Estimates for ideal, clean interfaces

ML-r²SCAN+rVV10 run on BeO (10-10) [P6_3mc]/NaI (100) [Fm-3m] stack finished: work of separation = 0.55 J/m²
ML-r²SCAN+rVV10 run on Fd-3m HfW2(110) on Immm CsS(101) (remark: this method failed a lab check: work of separation) finished: work of separation = 1.3 J/m²
ML-r²SCAN+rVV10 run on VTc (110) [Pm-3m]/Pd16S7 (110) [I-43m] stack finished: work of separation = 3.95 J/m²
ML-r²SCAN+rVV10 run on TiAlN2 (001) [P4/mmm] [rock salt (100)]/CoGe2 (110) [Cmce] stack finished: work of separation = 2.93 J/m²
ML-r²SCAN+rVV10 run on HfO2 (100) [Pca2_1]/Lu2O3 (100) [Ia-3] stack finished: work of separation = 2.32 J/m²
ML-r²SCAN+rVV10 run on Ta2GaC (0001) [P6_3/mmc]/TiB2 (0001) [P6/mmm] stack finished: work of separation = 7.76 J/m²
ML-r²SCAN+rVV10 run on NbSi2 (0001) [P6_222]/PbTiO3 (100) [P4mm] stack (remark: this method failed a lab check: work of separation) finished: work of separation = 1.64 J/m²
ML-r²SCAN+rVV10 run on YB2 (11-20) [P6/mmm]/InP (100) [F-43m] stack (remark: this method failed a lab check: work of separation) finished: work of separation = 2.29 J/m²
ML-r²SCAN+rVV10 run on Pm-3m VIr3(100) on R-3m SrSn2As2(0001) finished: work of separation = 2.31 J/m²
ML-r²SCAN+rVV10 run on MnPd (110) [P4/mmm]/MoB2 (10-14) [R-3m] stack finished: work of separation = 3.27 J/m²
ML-r²SCAN+rVV10 run on Co2AlSi2 (11-20) [P-3m1]/Os (10-10) [P6_3/mmc] stack finished: work of separation = 4.57 J/m²
ML-r²SCAN+rVV10 run on Ti2O (10-10) [P-3m1]/Au (111) [Fm-3m] stack finished: work of separation = 4.3 J/m²
ML-r²SCAN+rVV10 run on TbHg (111) [Pm-3m]/OsAs2 (101) [Pnnm] stack (remark: this method failed a lab check: work of separation) finished: work of separation = 2.85 J/m²
ML-r²SCAN+rVV10 run on Li(110) on YB2(10−11) (aluminium diboride structure) (remark: this method has passed no lab check, and failed one on pairs that react) finished: work of separation = 1.69 J/m²
ML-r²SCAN+rVV10 run on TaIr3 (111) [Pm-3m]/SrPd5 (0001) [P6/mmm] stack finished: work of separation = 4.49 J/m²
ML-r²SCAN+rVV10 run on TaB2 (10-11) [P6/mmm]/Y2C (0001) [R-3m] stack finished: work of separation = 2.79 J/m²